Estimates from a network trained on simulations for real and hypothetical materials

Calculations on VTe2/ML arsenene with ML-r2SCAN+rVV10 yield a unrelaxed work of separation of 0.26 J/m². With ML-hybrid DFT (HSE06), we obtain for Sr5Ga3O12F [P21] an electronic permittivity of 2.83. With ML-hybrid DFT (HSE06), we obtain for the point defect Pb(Bi) in Bi2Sr2O5 [P21/m] (remark: further charges may be stable) a transition level above valence band (0/-1) of 1.17 eV. Calculations on Fm-3m PbTe(110)/R-3m NaTlO2(10-14) with ML-r2SCAN+rVV10 (remark: this method failed a lab check) yield a work of separation of 0.55 J/m². Calculations on the Ta/AlGaN2(0001) metal-semiconductor junction with ML-r2SCAN with HSE06 band edges (remark: this method failed a lab check) yield an electron barrier of 1.23 eV. With ML-DFT (r2SCAN), we obtain for IrZr4Cu3 [I4/mmm] a plasma frequency of 3.20 eV. Calculations on the (101) facet of MoLa2O6 [I-42m] (from the bulk band edges) with ML-DFT (r2SCAN) yield an ionization potential of 6.18 eV. With ML-r2SCAN+rVV10 with HSE06 band edges, we obtain for the point defect Au(Se) in Au3LaSe6 [P21/m] (remark: further charges may be stable) a transition level above valence band (0/-1) of 0.39 eV.